CuMoS4 in P-1 was studied in ML-HSE06, on the structure from r2SCAN, of the electrons alone, at long wavelengths, where its birefringence equals 0.985.